Rough figures, taken from calculations and perturbed at random

approximate HSE06 gives N on the O sublattice directly beside substitutional Zr on the Sc site in cubic Sc2O3 in Ia-3 an energy of the +2/+1 transition above the valence band top of 1.56 eV.

approximate HSE06 gives a vacant Ga site directly beside the Al-on-Ga substitution in monoclinic Ga2O3 (remark: Al_Ga–v_Ga(+1) can rearrange into a lower defect; Al_Ga–v_Ga can rearrange into a lower defect) a +1/0 level, VBM-referenced of 0.8 eV.

approximate HSE06 gives Hf at an Al site paired with a Si_Al substitution in theta-Al2O3 in C2/m a position of the -1/-2 level above the VBM of 5.93 eV.

approximate HSE06 gives the first-neighbour pair formed by one Ga atom in place of a host Hf atom and Si substituting for Hf in Hf0.5Zr0.5O2 in hafnia's polar orthorhombic form, with Hf and Zr in alternate (001) planes (remark: the host may rearrange around Ga_Hf–Si_Hf(+1); the host may rearrange around Ga_Hf–Si_Hf(+2)) a +2/+1 ionization level above the VBM of 0.27 eV.